# Surrogate-model predictions for possibly hypothetical materials (not calculations)

With ML-r²SCAN+rVV10, we obtain for amorphous P63Sb37 oxide (remark: a learned potential made the glass) an average bond length d_avg of 1.78 Å.